BaPd₂S [P4/mmm]
functional: ML-r²SCAN
interband ε2 (0.75 eV): 4.76

GeIn₃La₃PdPt [P6̄]
functional: ML-r²SCAN
interband ε2 (0.75 eV): 29.2

AlPtRu₂ [P4/mmm]
functional: ML-r²SCAN
interband ε2 (0.75 eV): 55

AgGa₂Hf₆ [C2/m]
functional: ML-r²SCAN
interband ε2 (0.75 eV): 41.1

IrMoPd [I4mm]
functional: ML-r²SCAN
interband ε2 (0.75 eV): 76

Sc6C2Se3O [C2/m]
functional: ML-r²SCAN
interband ε2 (0.75 eV): 3.91

Ir₂Ni₂Zn₃ [C2/m]
functional: ML-r²SCAN
interband ε2 (0.75 eV): 60

Co4Y3Al [P4/mmm]
functional: ML-r²SCAN
interband ε2 (0.75 eV): 33.2

C₂IrPm [Amm2]
functional: ML-r²SCAN
interband ε2 (0.75 eV): 5.1

Sc3Pd2Al [P4/mmm]
functional: ML-r²SCAN
interband ε2 (0.75 eV): 32.7

CuErNiRh [Pmmm]
functional: ML-r²SCAN
interband ε2 (0.75 eV): 20.9

HfSi₂Te₃Y₆ [C2/m]
functional: ML-r2SCAN+rVV10
interband ε2 (0.75 eV): 14.0

NiCo3Si4 [Pm]
functional: ML-r²SCAN
interband ε2 (0.75 eV): 9.8

Ba₄P₈Pd₆ScTi [Fmm2]
functional: ML-r²SCAN
interband ε2 (0.75 eV): 17.9

OPt₂Sn₂Zr [Amm2]
functional: ML-r²SCAN
interband ε2 (0.75 eV): 24.0

Ba₄Ca₂Cu₃Ni [P4̄m2]
functional: ML-r²SCAN
interband ε2 (0.75 eV): 38.1

BaRuAs [P213]
functional: ML-r²SCAN
interband ε2 (0.75 eV): 18.8

BiPd₃Sn₄Y₂ [P4̄m2]
functional: ML-r²SCAN
interband ε2 (0.75 eV): 46.3

As₆Ge₃Pd₆Te₇ [Pm]
functional: ML-r2SCAN+rVV10
interband ε2 (0.75 eV): 43.2

Ag₂Cl₇Na₃ [I4/mmm]
functional: ML-r2SCAN+rVV10
interband ε2 (0.75 eV): 9.0

Ca₃CuPd₈ [R3̄m]
functional: ML-r²SCAN
interband ε2 (0.75 eV): 45.9

Ba6RhN [C2/m]
functional: ML-r2SCAN+rVV10
interband ε2 (0.75 eV): 19.7

Sc5Sb4As [I4/mmm]
functional: ML-r2SCAN+rVV10
interband ε2 (0.75 eV): 8.3

Ir₃Sb₄Y [P6₃/m]
functional: ML-r²SCAN
interband ε2 (0.75 eV): 27.2

Ca₃Pt₂ [Cmc2₁]
functional: ML-r2SCAN+rVV10
interband ε2 (0.75 eV): 39.7

GaSn₅Sr [C2/m]
functional: ML-r²SCAN
interband ε2 (0.75 eV): 65

RhGa2 [P21/c]
functional: ML-r²SCAN
interband ε2 (0.75 eV): 23.0

Sc4NiZnGa2 [R-3m]
functional: ML-r²SCAN
interband ε2 (0.75 eV): 24.8

NaIr2B2 [I4/mmm]
functional: ML-r²SCAN
interband ε2 (0.75 eV): 5.3

Ba₃CaPd₄ [P4/mmm]
functional: ML-r²SCAN
interband ε2 (0.75 eV): 25.4

Ni2Rh5Pt [I4/mmm]
functional: ML-r²SCAN
interband ε2 (0.75 eV): 74

Ga₂Sc [Cmmm]
functional: ML-r²SCAN
interband ε2 (0.75 eV): 44.0